ML estimates (not simulated directly):

Calculations on Ga3Nb6Sc5Mg3N20 (R3m) with ML-r²SCAN yield an estimated energy gap of 0.18 eV. Calculations on Ca3TeS2 (P42/mmc) with ML-r2SCAN+rVV10 yield a shear modulus of 33.4 GPa. Calculations on a Be3Sb gate electrode on a-HfO2, interfacial oxygen 7 nm⁻² with ML-r²SCAN (remark: a learned potential made the glass) yield an unrelaxed work of adhesion of 3.77 J m-2. Calculations on the CoRuTbLaSi4(102) surface (Pmmm) with ML-r²SCAN yield a work function of 3.77 eV. Calculations on the (100) surface of BaCaMn2O6 (Amm2) with ML-r²SCAN yield an IP of 4.13 eV. Calculations on Be12Nb (I4/mmm) with ML-r²SCAN yield a Drude plasma energy ħΩ_p of 4.66 eV. With ML-r2SCAN with HSE06 band edges, we obtain for interstitial H in Cs4NiPdBiP3 (Amm2) (in the growth that favours it most) (remark: further charges may be stable) a defect formation enthalpy with the Fermi energy at midgap of 0.97 eV. Calculations on amorphous Al15.3Sn13.1In4.5Ga4.5O62.6 with ML-r2SCAN+rVV10 (remark: a learned potential made the glass) yield a ρ of 5.32 g/cm^3. With ML-r²SCAN, we obtain for a neutral vacant O site (Va_O) in NbMgO4 (C2/m) (O-rich) a ΔEf of 0.96 eV. With ML-r²SCAN, we obtain for the (001) surface of FeAsO3 (Pnma) a surface energy per unit area of 0.22 J m-2. With ML-r2SCAN+rVV10, we obtain for the Rb2AsS3(13-1) surface (C2/m) (from the bulk band edges) an IP of 4.88 eV. Calculations on the tin (100)/Hf-terminated orthorhombic perovskite-structured strontium hafnate (101) interface with ML-r2SCAN+rVV10 (remark: this method failed a lab check) yield a work of separation of 0.74 J m-2.